A machine-learned model estimated all of the following values to approximate the stated functional; they are not calculations or measurements. Some random noise has been added.

At the ML-r2SCAN+rVV10 level, the film-substrate work of separation (including relaxation, with the impurity remaining on the surface where it is more stable) for the Au (111)/Ni2Si (210) interface with 6.4 hydrogen atoms per square nanometre (remark: this method has passed no lab check, and failed one on pairs that react) is 1.9 J m⁻².
The ML-DFT (r2SCAN) result for the relaxed work of separation (impurity left on the energetically preferred surface) of Ag (111) bonded to rock salt-structured TaN (001) with 13.2 atoms/nm² of carbon in between (remark: not checked against measurements) is 1.0 J m⁻².
Based on ML-r2SCAN+rVV10, the relaxed work of separation (cost per unit area of detaching the film, with the impurity on the more favourable face) for a layer of Ru (0001) on a substrate of C54-structured TiSi2 (010) with 8.6e14 nitrogen atoms per square centimetre sandwiched between them (remark: this method has passed no lab check, and failed one on pairs that react) is estimated at 3.8 J m⁻².
For the Al (111)/LaB6 (111) interface after the addition of an amount of nitrogen equivalent to 2/3 ML (remark: not checked against measurements), the relaxed film-substrate work of separation expected from ML-DFT (r2SCAN) is about 1.0 J m⁻².
[ML-DFT (r2SCAN)] The impurity-modified work of separation for a film of Pd (001) on RuO2 (110) with 4.1 atoms of boron per square nanometre at the interface (remark: not checked against measurements) is about 1.5 J m⁻².
